Learned estimates of DFT results for materials that may not exist (not simulated directly).

With ML-r2SCAN+rVV10, we obtain for amorphous Sb25Ge44Te22S9 (remark: a learned potential made the glass) a volumetric mass density of 5.41 g/cm³.
With ML-DFT-r2SCAN, we obtain for a LaRe3/a-ZrO2 gate stack (remark: a learned potential made the glass) an ideal work of separation with unrelaxed surfaces of 3.12 J/m².
With ML-DFT-r2SCAN, we obtain for ordered Mg0.2Zn0.8Se (I-4, #82) an ion-clamped dielectric constant (r²SCAN) of 5.88.
With ML-DFT-r2SCAN, we obtain for a neutral Ca vacancy (V_Ca) in Fe3Ca8Si12 (Cmmm, #65) (Ca-rich growth conditions) a formation energy E_f of 2.60 eV.
Calculations on Cs5Pt4In (Aea2) with ML-DFT-r2SCAN yield a static εr of 13.3.
Calculations on NbC(100)/1L-PtS2 with ML-r2SCAN+rVV10 yield a work of separation without relaxation of 1.12 J/m².
With ML-r2SCAN with HSE06 band edges, we obtain for the AlGaN2(000-1)–TiCr2 interface (remark: this method failed a lab check) a Schottky barrier to the conduction band of 1.30 eV.
Calculations on amorphous Zn58In27Al15 oxide with ML-DFT-r2SCAN (remark: a learned potential made the glass) yield a low-frequency dielectric constant of 12.9.
Calculations on amorphous SiO2/HfO2 with an oxide layer of 75% Sr and 25% Ta with ML-DFT-r2SCAN (remark: a learned potential made the glass; this method failed a lab check; the HfO2 is largely crystalline) yield a threshold voltage shift ΔVth of -0.932 V.
With ML-r2SCAN with HSE06 band edges, we obtain for the AlGaN2(000-1)–NbZn3 interface (remark: this method failed a lab check) a Schottky barrier to the conduction band of 2.49 eV.
Calculations on a Li substitutional on Hg (Li_Hg) in HgSn2Zn3O8 (P2/c, #13) with ML-r2SCAN+rVV10 with HSE06 band edges (remark: further charges may be stable) yield a (0/-) CTL above the VBM of 0.68 eV.
Calculations on ReZr (P4/nmm, #129) with ML-DFT-r2SCAN yield a predicted bandgap energy of 0.00 eV.